All results below come from a machine-learned surrogate that estimates what the named method would give; none is a calculation or measurement. Some random noise has been added.

The value we adopt for the ML-estimated HSE06 pairing energy (isolated neutral defects minus neutral pair, positive if bound) of an adsorbed C atom in the first coordination shell of B substituting for Mo in monolayer MoSe2 is about 3.1 eV.
The predicted complex binding energy (sum of the two neutral formation energies minus that of the neutral pair) for substitutional Zr on the Si site and one Cr atom in an interstitial position side by side in SiGe, ordered as zinc blende (the real alloy is random), using ML-estimated HSE06, is 1.1 eV.
The entry for the complex formed when the Al interstitial joins a vacancy with one Bi on neighbouring lattice sites in silicon records the ML-estimated HSE06 trap binding energy (last interstitial only, all species neutral, positive if trapped) as about 4.9 eV.
At the ML-estimated HSE06 level, the association energy (energy released on pairing, with all species neutral) for Co at a site normally held by Ge directly beside interstitial Cu in Ge (Fd-3m) is about 1.5 eV.
